Estimates, from a fitted model

# ML-estimated volume per atom [Å³ per atom]; ML-estimated elastic modulus [GPa]; ML-estimated enthalpy of formation ΔH_f [eV/atom]
V2LaTaO9 = 14.4 89 -2.91
Sr3NdTi4O12 = 12.0 249 -3.51
LiS = 17.0 49.6 -1.14
SbAu = 23 52 -0.05
Si(BiF6)F = 13.9 45.9 -2.89
NaK2ClO5 = 15.5 35.8 -1.24
Er6N8O49 = 15.3 30.6 -0.96
YCr2AgTe8 = 28 53 -0.51
SrB4Cl2O6 = 13.7 75 -2.67
Ca3DyAlO6 = 12.9 177 -3.49
Ba3Pr2Si3S12 = 25 55 -1.84
NdMgPd = 23 57 -0.66
Ba2Pb2DyCu3O8 = 15.1 128 -1.94
V2Pd = 14.0 183 -0.15
ZnSi3Ca3Mn2 = 20 108 -0.48
CrGe2O5 = 11.3 179 -2.05
Se0.03Te0.97 = 34 41.1 -0.02
Ga0.6Fe0.4Sb = 22 106 -0.15
La3MgC = 29 66 -0.27
TaGaPt = 17.7 199 -0.62
SmH6S2NO9 = 10.2 38.5 -1.54
Cs2Nb4Mg4O15 = 14.9 109 -2.90
NaIn(SiS3)2 = 22 42.6 -0.94
Sr2PH3O6 (space group P21/c) = 11.6 76 -2.46